Values estimated by a neural network (not simulated directly)

[ML-r²SCAN] V₃Cu₄Rh₃W₂ intermetallic (C2/m): imaginary dielectric function ε2 (interband only) at 1.5 eV = 42
[ML-r2SCAN+rVV10 and r2SCAN] Ga4Sb3As (I-42m): largest longitudinal open-circuit electric field per unit uniaxial stress = 22 mV m/N
[ML-r²SCAN] La₂Ni₅Ga₄ intermetallic (Fmmm): unscreened Drude plasma energy = 3.3 eV
[ML-r²SCAN] tantalum niobium gallium oxide (Ta₃NbGa₄O₁₆) (P-1): optical polarizability = 34 Å³ per formula unit